Neural-network predictions (not first-principles results).

ML-DFT (r2SCAN) run on AgMg2Cu4 (space group I4/mmm) finished: position of the reflectivity dip = 466 nm
ML-DFT (r2SCAN) run on CaFeBC (space group P4/nmm) finished: position of the reflectivity dip = 487 nm
ML-DFT (r2SCAN) run on Zr₂Ga₂Ni₃AgRu₃W₃ (space group Amm2) finished: position of the reflectivity dip = 523 nm
ML-DFT (r2SCAN) run on YPt2Sn (space group P63/mmc) finished: position of the reflectivity dip = 472 nm